Machine-learning estimates, not calculations

crystal	system	theory	E_bind (neutral pair from neutral constituents, positive = bound) [eV]
argutite (GeO₂)	In_Ge–N_O pair	surrogate DFT-HSE06	0.36